Co2Ni2Zn (space group I4/mmm) by ML-r2SCAN → ρλ along the worst axis 11.8 ×10⁻¹⁶ Ω m²
Sr$_7$Pd$_2$Ag$_2$ (space group Imm2) by ML-r2SCAN → ρλ along the worst axis 41.1 ×10⁻¹⁶ Ω m²